# ML estimates for real and hypothetical materials (not simulated directly)

| Compound | Functional | Ideal work of separation (unrelaxed) [J m⁻²] |
|---|---|---|
| 1L-MoSSe (Se side down) supported on Cu3Au (111) | ML-r2SCAN+rVV10 | 0.75 |
| 1L-α-In2Se3 (tetrahedral In down) supported on Ca2N | ML-r2SCAN+rVV10 | 3.06 |
| 1L-BiOCl supported on CoSi2 (111) | ML-r2SCAN+rVV10 | 0.26 |
| monolayer SnS on TaC(100) | ML-r2SCAN+rVV10 | 0.83 |
| 1L-SnSe2 supported on Ta (110) | ML-r2SCAN+rVV10 | 6.90 |
| 1L-GeSe supported on HfSiS | ML-r2SCAN+rVV10 | 0.36 |
| monolayer ZrNCl on Fe(110) | ML-r2SCAN+rVV10 | 0.44 |
| monolayer WS2 on ZrN(100) | ML-r2SCAN+rVV10 | 1.05 |
| 1L-Bi2Te3 supported on ZrSiS | ML-r2SCAN+rVV10 | 0.31 |
| 1L-InSe supported on Cu (110) | ML-r2SCAN+rVV10 | 0.86 |
| 1L-ZrNCl supported on IrO2 (110) | ML-r2SCAN+rVV10 | 0.33 |
| 1L-α-In2Se3 (octahedral In down) supported on ZrN (100) | ML-r2SCAN+rVV10 | 2.04 |
| 1L-arsenene supported on TaN (100) | ML-r2SCAN+rVV10 | 2.26 |
| monolayer GaS on Ag(110) | ML-r2SCAN+rVV10 | 0.50 |
| 1L-ZrS3 supported on Nb2CS2 | ML-r2SCAN+rVV10 | 0.29 |
| 1L-GaTe supported on Ga (010) | ML-r2SCAN+rVV10 | 0.41 |
| 1L-MoSSe (S side down) supported on Zr (0001) | ML-r2SCAN+rVV10 | 3.19 |
| 1L-ZrS3 supported on VTe2 | ML-r2SCAN+rVV10 | 0.30 |
| 1L-SnSe supported on ZrN (100) | ML-r2SCAN+rVV10 | 1.34 |
| monolayer WS2 on Td-MoTe2 | ML-r2SCAN+rVV10 | 0.26 |
| 1L-PtSe2 supported on Co (0001) | ML-r2SCAN+rVV10 | 1.48 |
| monolayer WSSe (Se side down) on NiSi2(110) | ML-r2SCAN+rVV10 | 0.36 |
| 1L-Bi2Se3 supported on Pd (100) | ML-r2SCAN+rVV10 | 2.35 |
| 1L-GaSe supported on RhTe2 | ML-r2SCAN+rVV10 | 0.26 |
| 1L-MoSSe (S side down) supported on TiTe2 | ML-r2SCAN+rVV10 | 0.28 |
| 1L-GaSe supported on Cu3Au (111) | ML-r2SCAN+rVV10 | 0.56 |
| 1L-SnSe2 supported on Rh (111) | ML-r2SCAN+rVV10 | 3.25 |
| monolayer SnO on graphite | ML-r2SCAN+rVV10 | 0.22 |
| 1L-SnSe2 supported on TaN (100) | ML-r2SCAN+rVV10 | 3.64 |
| 1L-PtS2 supported on Rh (111) | ML-r2SCAN+rVV10 | 2.00 |
| 1L-PdS2 supported on Ca2N | ML-r2SCAN+rVV10 | 2.25 |
| 1L-HfS2 supported on NbSe2 | ML-r2SCAN+rVV10 | 0.26 |